Machine-learning estimates for possibly hypothetical materials:

[ML-r2SCAN meta-GGA] Li6SiMoS8 [P63mc, hexagonal]: elastic anisotropy index Aᵁ = 0.168
[ML-r2SCAN meta-GGA] Ca6Hf2Ga3Sb3Rh10 [Pmmm]: elastic anisotropy index Aᵁ = 0.229
[ML-r2SCAN+U] CdBaCoF6 [P-31c, trigonal]: elastic anisotropy index Aᵁ = 1.48
[ML-r2SCAN meta-GGA] ScHfSb [F-43m, cubic]: elastic anisotropy index Aᵁ = 0.66
[ML-r2SCAN meta-GGA] Zr3Cu2Al [P4/mmm]: elastic anisotropy index Aᵁ = 1.29
[ML-r2SCAN meta-GGA] MgNi2Zn [P4/mmm]: elastic anisotropy index Aᵁ = 2.10
[ML-r2SCAN meta-GGA] Mg4O5Ga [P4/mmm, tetragonal]: elastic anisotropy index Aᵁ = 0.249
[ML-r2SCAN meta-GGA] Mg3Nb3Sn2Ir9Pd4 [P-3m1]: elastic anisotropy index Aᵁ = 0.61
[ML-r2SCAN meta-GGA] UTaN2 [Pnma, orthorhombic]: elastic anisotropy index Aᵁ = 0.131
[ML-r2SCAN+rVV10] YBi5 [P-3m1]: elastic anisotropy index Aᵁ = 2.75
[ML-r2SCAN+rVV10] CuPdZrTe3 [P21/m, monoclinic]: elastic anisotropy index Aᵁ = 2.40
[ML-r2SCAN meta-GGA] LaIrGaB4 [P4/mmm]: elastic anisotropy index Aᵁ = 0.40
[ML-r2SCAN meta-GGA] Ba6V2O11 [C2, monoclinic]: elastic anisotropy index Aᵁ = 0.47
[ML-r2SCAN meta-GGA] Zr3AgGe3 [Imm2, orthorhombic]: elastic anisotropy index Aᵁ = 0.58
[ML-r2SCAN meta-GGA] CrZr3Se6 [R-3, rhombohedral]: elastic anisotropy index Aᵁ = 0.34
[ML-r2SCAN meta-GGA] Sr6Zn2Ga5Sn8As6Pd [Cm, monoclinic]: elastic anisotropy index Aᵁ = 0.50